Machine-learning estimates, not calculations

At the estimated HSE level, C on O's site next to Ta on Zr's site in HfZrO4 (Pc) (an ordered alloy) shows a pairing energy (C_O[6+] + Ta_Zr[+] -> (C_O–Ta_Zr)[7+], energy released on pairing) of -0.55 eV.
According to estimated HSE, Ag on Ge's site next to W on Ge's site in α-quartz GeO2 (P3121) has a pairing energy (Ag_Ge[0] + W_Ge[2+] -> (Ag_Ge–W_Ge)[2+], energy released on pairing) of 0.91 eV.
At the ML-estimated HSE level, a Si-on-N substitution complexed with a Cl-on-N substitution in wurtzite gallium mononitride (P6_3mc) shows a pairing energy (Cl_N[2+] + Si_N[0] -> (Cl_N–Si_N)[2+], energy released on pairing) of 0.21 eV.
According to ML-predicted HSE, Ni at an interstitial site complexed with O on a lattice site in cubic diamond (carbon) has a pairing energy (O_C[−] + Ni_i[0] -> (O_C–Ni_i)[−], energy released on pairing) of 3.4 eV.